Values estimated by a neural network for materials that may not exist (not first-principles results):

ML-r²SCAN run on monoclinic FeSbTe (space group P21/c), T/K = 300 finished: four phonon percent of heat carrying phonons scattering = 2.82
ML-r2SCAN+rVV10 run on tetragonal MgHg2ZnS4 (space group I-42m), T/K = 300 finished: four phonon percent of heat carrying phonons scattering = 34.0
ML-r²SCAN run on rhombohedral CuSiF6 (space group R-3), T/K = 300 finished: four phonon percent of heat carrying phonons scattering = 14.7
ML-r²SCAN run on hexagonal SrGaSbO (space group P63mc), T/K = 300 finished: four phonon percent of heat carrying phonons scattering = 9.2
ML-r2SCAN+rVV10 run on tetragonal Cu2WSe4 (space group I-42m), T/K = 300 finished: four phonon percent of heat carrying phonons scattering = 9.7
ML-r2SCAN+rVV10 run on hexagonal Mg3Se2Te (space group P61), T/K = 300 finished: four phonon percent of heat carrying phonons scattering = 13.1
ML-r²SCAN run on MgAuF5 (space group P-1), at 300 K finished: four phonon percent of heat carrying phonons scattering = 17.7
ML-r²SCAN run on rhombohedral Ca3SnO5 (space group R3m), T/K = 300 finished: four phonon percent of heat carrying phonons scattering = 8.0
ML-r2SCAN+rVV10 run on hexagonal MgSe (space group P63/mmc), T/K = 300 finished: four phonon percent of heat carrying phonons scattering = 10.2
ML-r2SCAN+rVV10 run on trigonal InAsS3 (space group P-31m), T/K = 300 finished: four phonon percent of heat carrying phonons scattering = 9.2
ML-r2SCAN+rVV10 run on monoclinic Zn2Ga4Se5S3 (space group Cm), T/K = 300 finished: four phonon percent of heat carrying phonons scattering = 7.8
ML-r²SCAN run on triclinic Al9As8N (space group P1), T/K = 300 finished: four phonon percent of heat carrying phonons scattering = 6.4